Machine-learning estimates, not calculations

According to estimated HSE06, K on Hf's site next to W on Hf's site in monoclinic HfO2 (P21/c) has a binding energy associated with K_Hf(-1) + W_Hf(+2) → K_Hf–W_Hf(+1) of 0.83 eV.